a MoO3(100)/ScVO4(100) junction was studied in ML-r²SCAN+rVV10 (remark: this method failed a lab check), where its work of separation equals 0.4 J/m². Sr2GeS4 (space group P2/m) was studied in ML-r²SCAN+rVV10 (remark: without LO-TO splitting), where its highest zone-center phonon frequency equals 413 cm⁻¹. Within ML-r²SCAN+rVV10, Fe(ClO4)2·4H2O (space group P-1) is found to have a hole mass of 33 m_e. Rh dissolved in Ti at 850 K was studied in ML-r²SCAN, where its free energy of segregation to grain boundaries equals -0.5 eV.